Estimates, from a fitted model

Columns: ML-estimated enthalpy of formation [eV/atom]; ML-estimated Debye temperature [kelvin]; ML-estimated volume per atom [Å³]
AlYb | -0.41, 248, 24.2
KLi2NdCl6 | -2.4, 239, 24.1
Li$_3$Ga | -0.21, 327, 16.39
cesium tetrabromopalladate(II) (Cs$_2$PdBr$_4$) | -1.4, 110, 41.8
Mn$_{16}$Se$_7$ | -0.40, 278, 16.29
La$_{0.6}$Pr$_{0.4}$H$_{1.9}$ | -0.71, 345, 14.61
Sn$_2$B$_2$O$_7$ | -2.3, 560, 10.49
Sr$_2$Nb$_2$ZnO$_8$ | -2.9, 401, 13.40
Cu$_2$Ni | -0.01, 376, 11.40
La$_6$Zn$_2$Te$_9$Se$_2$ | -1.6, 203, 30.6
Rb$_2$Sr$_2$ZnBr$_8$ | -2.1, 147, 34.9
zirconium monogermanide (ZrGe) | -0.9, 416, 18.64
orthorhombic BaTaKO$_4$ [No. 33] | -3.0, 288, 17.16
monoclinic MgH$_2$CrSe$_5$ [No. 15] | -0.49, 207, 20.7
NbCo5 | -0.11, 430, 12.17
RbSbF$_4$ | -2.6, 189, 18.49
PH4IO4 | -1.3, 240, 13.55
Zn$_2$As | -0.17, 257, 19.16
La$_3$Al$_4$ | -0.48, 288, 25.8
caesium selenide (Cs$_2$Se) | -1.3, 114, 44.1
Ba$_5$Te$_3$O$_{14}$ | -2.3, 311, 15.37
LiBI$_4$ | -0.53, 116, 35.1
cubic Y$_3$Sb$_2$O$_2$ [No. 199] | -2.5, 258, 22.0
NBr$_3$ | 0.20, 121, 29.6
Fe$_3$Ge$_{13}$ | -0.02, 369, 16.38
BVO4 | -2.4, 460, 11.98
CaSc$_4$O$_7$ | -3.8, 650, 11.65
K$_4$Au$_3$Cl$_{13}$ | -1.1, 141, 27.7
CdPt$_2$ | -0.27, 232, 16.24
GeSn$_2$ | 0.01, 241, 29.9
TeSe$_2$ | -0.03, 160, 28.2
thulium trihydride (TmH$_3$) | -0.63, 426, 9.09